Surrogate-model predictions

V (110)/NdOCl (001) junction / surrogate r2SCAN+rVV10 (remark: this method failed a lab check: work of separation) / work of interfacial separation: 0.86 J m-2
monoclinic BiVO4 (11-1)/Nb2O5 (001) junction / surrogate r2SCAN+rVV10 / work of interfacial separation: 0.92 J m-2
P63/mmc Mo2GaC(0001) on Fm-3m Na2O(110) / surrogate r2SCAN+rVV10 (remark: this method failed a lab check: work of separation) / work of interfacial separation: 1.8 J m-2
Sr4P2O (101)/NaBr (100) junction / surrogate r2SCAN+rVV10 / work of interfacial separation: 0.45 J m-2
PdCoO2 (0001)/Sb2Te (0001) junction / surrogate r2SCAN+rVV10 / work of interfacial separation: 2.63 J m-2
YScO3 (100)/Cu2WS4 (001) junction / surrogate r2SCAN+rVV10 / work of interfacial separation: 0.35 J m-2
Pd2Si (0001)/Sr2TiO4 (110) junction / surrogate r2SCAN+rVV10 (remark: this method failed a lab check: work of separation) / work of interfacial separation: 1.21 J m-2
NiAs (10-10)/Li3PO4 (100) junction / surrogate r2SCAN+rVV10 (remark: this method failed a lab check: work of separation) / work of interfacial separation: 0.3 J m-2
Mo (110)/O-terminated delafossite-structured PdCoO2 (0001) / surrogate r2SCAN+rVV10 (remark: this method has passed no lab check, and failed one on pairs that react) / work of separation (WoS): 4.45 J m-2
Cmcm CsCuO(110) on P63/mmc CuAlO2(11-20) / surrogate r2SCAN+rVV10 / work of interfacial separation: 0.47 J m-2
Y (0001)/β-YF3-structured YF3 (111) / surrogate r2SCAN+rVV10 (remark: this method failed a lab check: a work of adhesion's change between two substrates) / work of separation (WoS): 1.21 J m-2
OsAs2 (010)/ThSiO4 (110) junction / surrogate r2SCAN+rVV10 / work of interfacial separation: 1.34 J m-2
Sr2B2O5 (001)/Sr3BiN (110) junction / surrogate r2SCAN+rVV10 / work of interfacial separation: 0.9 J m-2
MgCu2 (100)/rock-salt NbN (100) junction / surrogate r2SCAN+rVV10 / work of interfacial separation: 1.83 J m-2
Fm-3m Pt(111) on F-43m GaP(111)B / surrogate r2SCAN+rVV10 (remark: this method failed a lab check: work of separation) / work of interfacial separation: 3.1 J m-2
Co2FeAl (100)/PtTe (0001) junction / surrogate r2SCAN+rVV10 / work of interfacial separation: 2.16 J m-2
rhombohedral Al2O3 (0001)/KMgF3 (110) junction / surrogate r2SCAN+rVV10 / work of interfacial separation: 1.33 J m-2
Pm-3m YPd3(100) on P-4m2 AlInAs2(001) [zincblende (100)] / surrogate r2SCAN+rVV10 (remark: this method failed a lab check: work of separation) / work of interfacial separation: 2.04 J m-2
I4/mmm In(101) on P6/mmm LaZn5(10-10) / surrogate r2SCAN+rVV10 / work of interfacial separation: 1.81 J m-2
Al (111)/rock salt-structured TaC (001) / surrogate r2SCAN+rVV10 (remark: this method has passed no lab check, and failed one on pairs that react) / work of separation (WoS): 1.78 J m-2
hexagonal Co (10-11)/Ca2SnO4 (010) junction / surrogate r2SCAN+rVV10 (remark: this method failed a lab check: work of separation) / work of interfacial separation: 2.23 J m-2
Zn (0001)/Pt6Si5 (001) junction / surrogate r2SCAN+rVV10 / work of interfacial separation: 2.44 J m-2
Mo (110)/rhenium diboride-structured ReB2 (10−10) / surrogate r2SCAN+rVV10 (remark: this method has passed no lab check, and failed one on pairs that react) / work of separation (WoS): 5.61 J m-2
Lu (10-11)/Sc2O2S (0001) junction / surrogate r2SCAN+rVV10 (remark: this method failed a lab check: work of separation) / work of interfacial separation: 2.22 J m-2